LiMg<sub>2</sub>F<sub>5</sub> (Cmcm, No. 63) / ML-r2SCAN0 / electronic permittivity 1.86
CaYCuTe<sub>2</sub>S (Cmcm, No. 63) / ML-HSE06 / electronic permittivity 7.88
BaN<sub>10</sub> (Cmc2<sub>1</sub>, No. 36) / ML-r2SCAN / electronic permittivity 2.77
Sr<sub>4</sub>Te<sub>2</sub>SeS (P2/m, No. 10) / ML-HSE06 / electronic permittivity 4.93
BeGa<sub>2</sub>O<sub>4</sub> (Amm2, No. 38) / ML-r2SCAN+U and HSE06 / electronic permittivity 3.30
Rb<sub>4</sub>Zr<sub>5</sub>O<sub>12</sub> (R-3, No. 148) / ML-HSE06 / electronic permittivity 3.43
La2S2(CS3) (Cmcm) / ML-HSE06 / electronic permittivity 5.35
Mg<sub>3</sub>Zn<sub>6</sub>Cd<sub>6</sub>Se<sub>10</sub>O<sub>5</sub> (C2/m, No. 12) / ML-r2SCAN / electronic permittivity 6.08